Estimated by a model fitted to DFT

Compound & Functional & Remark & Result \\
\hline
Fddd TiSi2(111) on Pm-3m HoTl(110) & surrogate r2SCAN+rVV10 & - & work of interfacial separation 2.3 J/m^2 \\
orthorhombic Zn$_{2}$SnO$_{4}$(001) [spinel (100)] covered by cubic HfRu(110) & surrogate r2SCAN+rVV10 & this method failed a lab check: work of separation & work of interfacial separation 2.7 J/m^2 \\
Cmc21 WP2(010) on Pm-3m HoMg(100) & surrogate r2SCAN+rVV10 & - & work of interfacial separation 3.5 J/m^2 \\
Fm-3m LaMg3(111) on P63/mmc MoS2(0001) & surrogate r2SCAN+rVV10 & this method failed a lab check: work of separation & work of interfacial separation 1.2 J/m^2 \\
Fd-3m ZrW2(111) on P63/mmc Mo2GaC(0001) & surrogate r2SCAN+rVV10 & - & work of interfacial separation 6.6 J/m^2 \\
cubic NiMnSb(111) covered by cubic TbHg(110) & surrogate r2SCAN+rVV10 & - & work of interfacial separation 2.6 J/m^2 \\
P-3m1 La2O3(0001) on R-3m B6O(10-11) & surrogate r2SCAN+rVV10 & - & work of interfacial separation 2.7 J/m^2 \\
Pm-3m RuAl(100) on P21/m ZrTe3(001) & surrogate r2SCAN+rVV10 & - & work of interfacial separation 3 J/m^2 \\
C40 TaGe$_{2}$(10$\bar{1}$0) covered by hexagonal Zr(10$\bar{1}$0) & surrogate r2SCAN+rVV10 & - & work of interfacial separation 4.6 J/m^2 \\
monoclinic HfS$_{3}$(001) covered by rhombohedral Al$_{2}$O$_{3}$(01$\bar{1}$2) & surrogate r2SCAN+rVV10 & - & work of interfacial separation 0.4 J/m^2 \\
rock-salt NaI(100) covered by tetragonal K$_{2}$PdCl$_{4}$(001) & surrogate r2SCAN+rVV10 & - & work of interfacial separation 0.2 J/m^2 \\
tetragonal CuInSe$_{2}$(110) covered by cubic Mg$_{2}$Sn(110) & surrogate r2SCAN+rVV10 & - & work of interfacial separation 0.9 J/m^2 \\
P4/mmm NbIr(101) on Fm-3m RbBr(110) & surrogate r2SCAN+rVV10 & this method failed a lab check: work of separation & work of interfacial separation 0.5 J/m^2 \\
fcc Au(100) covered by body-centered tetragonal In(110) & surrogate r2SCAN+rVV10 & - & work of interfacial separation 2 J/m^2 \\
Al(001) on NbC(110) (rock salt structure) & surrogate r2SCAN+rVV10 & this method has passed no lab check, and failed one on pairs that react & work of separation (WoS) 3.4 J/m^2 \\
orthorhombic Y$_{3}$TaO$_{7}$(010) covered by cubic Ba$_{3}$SnO(100) & surrogate r2SCAN+rVV10 & this method failed a lab check: work of separation & work of interfacial separation 1.4 J/m^2 \\